Estimates for ideal, clean interfaces

Task: estimate the estimated r2SCAN+rVV10 result for the P6_3/mmc BN(0001)/I-42m Zr3GeO8(001) interface.
Answer: work of separation 0.39 J/m2

Q: What does estimated r2SCAN+rVV10 give for the P-3m1 Sc2C(0001)/Cmcm ScGe2(010) interface?
A: The work of separation is 3.35 J/m2.

Task: estimate the estimated r2SCAN+rVV10 result for Fm-3m Pd(100) on Cmcm HfGe2(001).
Answer: work of separation 4.02 J/m2

Q: What does estimated r2SCAN+rVV10 give for the I4/m Hf5Te4(100)/Cmcm YSi(010) interface?
A: The work of separation is 0.74 J/m2.

Task: estimate the estimated r2SCAN+rVV10 result for the Pmn2_1 Ag3PSe4(010)/P4_12_12 TeO2(110) interface.
Answer: work of separation 0.46 J/m2

Task: estimate the estimated r2SCAN+rVV10 result for the Pm-3m Ti3AlN(110)/Cmcm BaPd(010) interface.
Answer: work of separation 1.7 J/m2

Q: What does estimated r2SCAN+rVV10 give for Fm-3m ZrB12(110) on Fm-3m Cu(110)?
A: The work of separation is 4 J/m2.

Q: What does estimated r2SCAN+rVV10 give for an Al3Sc(111)/Nb2C(0001) stack (remark: this method has passed no lab check, and failed one on pairs that react)?
A: The work of separation is 3.86 J/m2.

Task: estimate the estimated r2SCAN+rVV10 result for Pm-3m CoAl(111) on F-43m InP(111)B (remark: this method failed a lab check: work of separation).
Answer: work of separation 3.66 J/m2

Q: What does estimated r2SCAN+rVV10 give for the Pm-3m YZn(100)/Cmcm ScGe(001) interface?
A: The work of separation is 2.21 J/m2.

Q: What does estimated r2SCAN+rVV10 give for the P4/mmm FePd(001)/C2/m Al2O3(100) interface (remark: this method failed a lab check: work of separation)?
A: The work of separation is 1.27 J/m2.

Task: estimate the estimated r2SCAN+rVV10 result for the P6_3/mmc Ti(0001)/Pm-3m PdCu3(111) interface.
Answer: work of separation 4.31 J/m2

Task: estimate the estimated r2SCAN+rVV10 result for the R3m InSe(0001)/P-3m1 CaO2H2(0001) interface.
Answer: work of separation 0.21 J/m2

Q: What does estimated r2SCAN+rVV10 give for the P6_3/mmc TiSe(10-10)/Pm-3m TbMg(100) interface?
A: The work of separation is 2.07 J/m2.

Q: What does estimated r2SCAN+rVV10 give for the P-31c Ti3O(10-10)/Pm-3m TmTl(111) interface?
A: The work of separation is 2.71 J/m2.

Task: estimate the estimated r2SCAN+rVV10 result for the I4/mcm Fe2B(101)/R-3m Ti5Al2C3(0001) interface.
Answer: work of separation 4.76 J/m2

Task: estimate the estimated r2SCAN+rVV10 result for the P6_3/mmc PtSn(10-10)/Pnma ZrGe(110) interface.
Answer: work of separation 2.08 J/m2

Q: What does estimated r2SCAN+rVV10 give for Im-3m W(100) on Pnma Pt2Ge3(201)?
A: The work of separation is 4.21 J/m2.

Q: What does estimated r2SCAN+rVV10 give for the I4mm BaSrTi2O6(110) [perovskite (100)]/Pnma CaTiO3(010) interface?
A: The work of separation is 2.89 J/m2.

Q: What does estimated r2SCAN+rVV10 give for a CuAu(101)/LiCl(110) stack (remark: this method failed a lab check: a work of adhesion's change between two substrates)?
A: The work of separation is 0.49 J/m2.

Q: What does estimated r2SCAN+rVV10 give for the C2/m TaSb2(10-1)/Pm-3n Nb3Au(100) interface?
A: The work of separation is 2.57 J/m2.

Task: estimate the estimated r2SCAN+rVV10 result for the C2/m Ni3Sn4(100)/Fm-3m Cu(111) interface.
Answer: work of separation 2.59 J/m2

Q: What does estimated r2SCAN+rVV10 give for P-62m CaP(10-10) on I4/mmm Sr2TiO4(001)?
A: The work of separation is 0.89 J/m2.

Q: What does estimated r2SCAN+rVV10 give for the I4_1/a BaWO4(001)/P4/nmm TmOI(001) interface?
A: The work of separation is 0.32 J/m2.